Properties predicted by machine learning for real and hypothetical materials (not first-principles results).

Within ML-r2SCAN, the (211) facet of Sr₂MgCo₂ [P4/mbm] is found to have a work function of 2.72 eV.
Within ML-r2SCAN, the (0001) facet of Sc₂C [R3̄m] is found to have a work function of 4.06 eV.
Within ML-r2SCAN+rVV10, the (101̄2) facet of RuNp₂O₆ [P3̄1m] is found to have a work function of 4.62 eV.
The (001) facet of Ni₂Ag₃ [P4/nmm] was studied in ML-r2SCAN, where its work function equals 4.25 eV.
The (0001) facet of Ni₂Co₄SeSi [R3̄m] was studied in ML-r2SCAN, where its work function equals 4.84 eV.
Within ML-PBEsol, the (10-11) surface of V2Mo2C3 [P63/mmc] is found to have a work function of 4.49 eV.
The (110) facet of Mg₄Au [I4/m] was studied in ML-r2SCAN, where its work function equals 3.57 eV.
The (0001) facet of Co₂Ni [P3̄m1] was studied in ML-r2SCAN+rVV10, where its work function equals 4.93 eV.
Within ML-PBEsol, the (111) facet of Rh₃Ni [Pm3̄n] is found to have a work function of 5.10 eV.
Within ML-r2SCAN, the (110) surface of ZrPd2 [I4/mmm] is found to have a work function of 4.05 eV.
Within ML-r2SCAN+rVV10, the (101) surface of Te4GeSe3 [I4/mmm] is found to have a work function of 4.88 eV.
Within ML-r2SCAN, the (102) surface of FePd4Zn3 [P4/mmm] is found to have a work function of 4.53 eV.